Machine-learning estimates, not calculations

crystal & method & remark & ideal work of separation [J m-2] \\
\hline
Co$_2$AlSi$_2$(01$\bar{1}$1)/cubic CuI(100) stack & surrogate r2SCAN+rVV10 & this method failed a lab check: work of separation & 0.78 \\